BiPt2Th2 (P21/c, monoclinic) was studied in ML-r2SCAN, where its G equals 32.4 GPa.

AgGe2HgNaPd5 (Cmcm, orthorhombic) was studied in ML-r2SCAN, where its G equals 27.7 GPa.